Estimated by a model fitted to DFT

estimated r2SCAN+rVV10 predicts that Pm-3m Ni3Si(100) on P21/m TaS3(10-2) has a work of separation of 2.41 J/m².
estimated r2SCAN+rVV10 predicts that Fm-3m Ir(100) on Cmcm HfGe2(001) has a work of separation of 4.63 J/m².
estimated r2SCAN+rVV10 predicts that tetragonal PdHg(110) on top of trigonal CaMg2As2(0001) (remark: this method failed a lab check: work of separation) has a work of separation of 1.18 J/m².
estimated r2SCAN+rVV10 predicts that P4/mmm CoPt(101) on Pbcn Mo2C(101) has a work of separation of 3.71 J/m².
estimated r2SCAN+rVV10 gives P63/mmc Tb(0001) on Fm-3m Rb2O(110) (remark: this method failed a lab check: work of separation) a work of separation of 1.15 J/m².
estimated r2SCAN+rVV10 predicts that C2/m Ni3Sn4(20-1) on P4/mmm NbIr(110) has a work of separation of 3.55 J/m².
estimated r2SCAN+rVV10 predicts that hexagonal WC(10-10) on top of hexagonal ZrB2(10-11) has a work of separation of 4.26 J/m².
estimated r2SCAN+rVV10 gives hexagonal Ti5Si3(0001) on top of rhombohedral Y2C(0001) a work of separation of 2.66 J/m².
estimated r2SCAN+rVV10 gives P4/mbm V3B2(201) on Fd-3m MgAl2O4(110) (remark: this method failed a lab check: work of separation) a work of separation of 2.29 J/m².
estimated r2SCAN+rVV10 predicts that hexagonal Ni3N(10-11) on top of monoclinic Pt3Si(110) has a work of separation of 4 J/m².
estimated r2SCAN+rVV10 predicts that trigonal BeF2(10-11) on top of cubic ThO2(110) has a work of separation of 0.96 J/m².
estimated r2SCAN+rVV10 gives orthorhombic RuB2(110) on top of tetragonal CuAu(110) a work of separation of 3.03 J/m².
estimated r2SCAN+rVV10 predicts that P63/mmc Ta2AlC(0001) on P63/mmc ScTe(10-10) has a work of separation of 1.67 J/m².
estimated r2SCAN+rVV10 predicts that a CoAl(110)/Si-terminated Ti3SiC2(0001) (312 MAX type) stack (remark: this method has passed no lab check, and failed one on pairs that react) has a work of separation of 3.77 J/m².
estimated r2SCAN+rVV10 gives Pm-3m FeNi3(111) on Pmmn Cu3Al(100) a work of separation of 4.34 J/m².
estimated r2SCAN+rVV10 gives I4/mmm NbGa3(001) on Pm-3m HoTl(110) a work of separation of 2.41 J/m².
estimated r2SCAN+rVV10 gives I-42d SiO2(110) on P41212 TeO2(110) a work of separation of 1.43 J/m².
estimated r2SCAN+rVV10 predicts that orthorhombic Ru4Si3(001) on top of cubic Al(100) has a work of separation of 3.32 J/m².
estimated r2SCAN+rVV10 predicts that an Au(001)/LiAlO2(100) (γ-LiAlO2 type) stack (remark: this method failed a lab check: a work of adhesion's change between two substrates) has a work of separation of 0.56 J/m².
estimated r2SCAN+rVV10 predicts that orthorhombic SrSn(010) on top of cubic Cu2O(111) (remark: this method failed a lab check: work of separation) has a work of separation of 1.53 J/m².
estimated r2SCAN+rVV10 predicts that Pd(001) on HfO2(001) (tetragonal zirconia structure) (remark: this method failed a lab check: a work of adhesion's change between two substrates) has a work of separation of 1.3 J/m².
estimated r2SCAN+rVV10 gives P42/mnm MoO2(100) on Pm-3n Mo3Si(110) a work of separation of 3.01 J/m².
estimated r2SCAN+rVV10 gives cubic RbCl(110) on top of tetragonal ZrGeO4(112) a work of separation of 0.61 J/m².
estimated r2SCAN+rVV10 predicts that an Y(0001)/WB(112) (α-MoB type) stack (remark: this method has passed no lab check, and failed one on pairs that react) has a work of separation of 3.69 J/m².
estimated r2SCAN+rVV10 predicts that tetragonal In(110) on top of cubic ErMg(110) has a work of separation of 2.01 J/m².
estimated r2SCAN+rVV10 predicts that trigonal Sb2Te(0001) on top of trigonal MgCl2(0001) (remark: this method failed a lab check: work of separation) has a work of separation of 0.18 J/m².
estimated r2SCAN+rVV10 predicts that Pm-3m LaCd(111) on Pm-3m CuAu3(100) has a work of separation of 3.39 J/m².
estimated r2SCAN+rVV10 gives a La(111)/CeO2(110) (fluorite type) stack (remark: this method failed a lab check: a work of adhesion's change between two substrates) a work of separation of 2.62 J/m².
estimated r2SCAN+rVV10 gives cubic YRh2(111) on top of monoclinic Nb6C5(11-1) a work of separation of 3.37 J/m².
estimated r2SCAN+rVV10 predicts that orthorhombic Y3Ge5(010) on top of cubic Rh(100) has a work of separation of 4.02 J/m².
estimated r2SCAN+rVV10 gives cubic Nb3Sn(100) on top of tetragonal Ta5Ge3(110) a work of separation of 4.01 J/m².
estimated r2SCAN+rVV10 predicts that cubic Mo3Ge(110) on top of cubic ScAl3(110) has a work of separation of 4.56 J/m².